Learned estimates of DFT results for known or invented materials (not simulated directly).

## I4/mcm Mo2B(101) on R-3m NaHoS2(10-14)
ML-r2SCAN+rVV10 with HSE06 band edges results
remark: this method failed a lab check; 4f levels left out
electron barrier: 0.65 eV

## P21/c MoO2(10-1) on F-43m NbFeSb(110)
ML-r2SCAN+rVV10 with HSE06 band edges results
remark: this method failed a lab check
electron barrier: 0.61 eV

## Im-3m Mo(110) on Pnma SnSe(100)
ML-r2SCAN+rVV10 with HSE06 band edges results
remark: this method failed a lab check
electron barrier: 0.14 eV

## Cu(110)/PbTi$_{3}$O$_{7}$(001) Schottky contact
ML-r2SCAN+rVV10 with HSE06 band edges results
remark: this method failed a lab check
electron barrier: 0.73 eV

## tetragonal MoO$_{2}$(100)/LiNbO$_{2}$(0001) Schottky contact
ML-r2SCAN+rVV10 with HSE06 band edges results
remark: this method failed a lab check
electron barrier: 2.26 eV

## Mg(0001)/SrTa$_{4}$O$_{11}$(11$\bar{2}$0) Schottky contact
ML-r2SCAN+rVV10 with HSE06 band edges results
remark: this method failed a lab check
electron barrier: 0.60 eV

## Pm-3m HoMg(110) on I-42d CuAlS2(110)
ML-r2SCAN+rVV10 with HSE06 band edges results
remark: this method failed a lab check; 4f levels left out
electron barrier: 1.03 eV

## Co$_{2}$FeSi(110)/hexagonal CdS(10$\bar{1}$0) Schottky contact
ML-r2SCAN+rVV10 with HSE06 band edges results
remark: this method failed a lab check
electron barrier: 0.23 eV

## Rh(110)/Nd$_{2}$O$_{2}$S(0001) Schottky contact
ML-r2SCAN+rVV10 with HSE06 band edges results
remark: this method failed a lab check; 4f levels left out
electron barrier: 1.78 eV

## tetragonal MoO$_{2}$(100)/YSF(0001) Schottky contact, coincidence cell 3
ML-r2SCAN+rVV10 with HSE06 band edges results
remark: this method failed a lab check
electron barrier: 1.82 eV

## Ta(100)/SiC(110) [F$\bar{4}$3m] Schottky contact
ML-r2SCAN+rVV10 with HSE06 band edges results
remark: this method failed a lab check
electron barrier: 0.55 eV

## PrHg(111)/Si$_{2}$N$_{2}$O(010) Schottky contact
ML-r2SCAN+rVV10 with HSE06 band edges results
remark: this method failed a lab check; 4f levels left out
electron barrier: 3.51 eV